Surrogate-model predictions

{"compound": "hafnon, HfSiO4", "system": "B_Si-Na_Si pair", "method": "ML-predicted HSE06", "remark": "shallow levels aren't counted", "0/-1 ionization level above the VBM [eV]": 1.55}
{"compound": "tetragonal SrTiO3", "system": "interstitial Mn beside Sb substituting for Ti", "method": "surrogate HSE06", "remark": "shallow levels aren't counted", "ε(+1/0) referenced to the valence band edge [eV]": 3.27}
{"compound": "zinc-blende GaAs", "system": "F on As's site next to O on As's site", "method": "ML-HSE06", "defect-pair binding energy for F_As(+2) + O_As(+1) → F_As–O_As(+3) [eV]": 0.12}
{"compound": "β-Ga2O3", "system": "Ta at a Ga site next to a Cr_i interstitial", "method": "estimated HSE06", "complex binding energy, Ta_Ga(+2) + Cr_i(+3) → Ta_Ga–Cr_i(+5) [eV]": -1.84}